Neural-network predictions for possibly hypothetical materials (not simulated directly).

According to ML-RPBE, Mg3Na5SbN (111) [P4mm, #99] has an adsorption energy of CO calculated with the RPBE functional of -0.54 eV.